Estimates, from a fitted model

# ML-estimated thermal conductivity [W/(cm K)]; ML-estimated average volume per atom [Å³]; ML-estimated Young's modulus E [gigapascals]
Tb2Pt2O7: 0.055 12.06 230
PtSi3: 0.166 15.85 140
Ce2EuRe3O10: 0.0290 12.94 180
LiY0.88Lu0.12F4: 0.0479 11.90 90
GaGeS3: 0.0254 21.2 52
K3Bi2I6Br3: 0.00267 40.8 17
GdHSe2: 0.0197 22.0 46
Ag3SiAs7: 0.0090 21.7 71
YZn4B3O10: 0.0348 11.02 130
K5Ag15SnTe12: 0.00234 28.3 26
GdCuSiO: 0.117 15.42 160
Cs3AsSe3: 0.0052 39.4 17
CaAl2Pt2Se8: 0.0119 23.4 52
Zr0.1Ti0.9CoSb: 0.148 17.05 190
Bi2W4O15 (space group P-1): 0.0177 13.72 100
Pd2Sc (space group I4/mmm): 0.416 16.42 140